According to ML-r²SCAN with spin–orbit coupling, RbH$_{2}$Cl$_{3}$ (P$\bar{4}$2$_{1}$c) has a valence spin splitting coefficient α of 0.0811 eV Å. According to ML-r²SCAN with spin–orbit coupling, SrTc$_{2}$O$_{8}$ (P$\bar{3}$m1) has a valence spin splitting coefficient α of 0.0000 eV Å. At the ML-r²SCAN with spin–orbit coupling level, KCuCl$_{2}$ (R$\bar{3}$m) shows a valence spin splitting coefficient α of 0.0000 eV Å. At the ML-r²SCAN with spin–orbit coupling level, PbB2O4 (Cccm) shows a valence spin splitting coefficient α of 0.0000 eV Å. At the ML-r²SCAN with spin–orbit coupling level, Cd2Si2AsSb3 (C2) shows a valence spin splitting coefficient α of 0.5934 eV Å. At the ML-r²SCAN with spin–orbit coupling level, RbAuMg$_{2}$S$_{2}$ (C2/m) shows a valence spin splitting coefficient α of 0.0000 eV Å. At the ML-r²SCAN with spin–orbit coupling level, Ba$_{2}$SrCa$_{10}$Hg$_{5}$O$_{18}$ (Cmc2$_{1}$) shows a valence spin splitting coefficient α of 0.1039 eV Å. According to ML-r²SCAN with spin–orbit coupling, ZrMo2O8 (P-3m1) has a valence spin splitting coefficient α of 0.0000 eV Å. According to ML-r²SCAN with spin–orbit coupling, ordered Cs$_{0.5}$Rb$_{0.5}$GaBr$_{4}$ (R$\bar{3}$) has a valence spin splitting coefficient α of 0.0000 eV Å. According to ML-r²SCAN with spin–orbit coupling, La$_{4}$OS$_{5}$ (Immm) has a valence spin splitting coefficient α of 0.0000 eV Å. According to ML-r²SCAN with spin–orbit coupling, Sr$_{3}$MgGeN$_{4}$ (Pnna) has a valence spin splitting coefficient α of 0.0000 eV Å. According to ML-r²SCAN with spin–orbit coupling, NaGaGe$_{2}$O$_{6}$ (P2$_{1}$/c) has a valence spin splitting coefficient α of 0.0000 eV Å.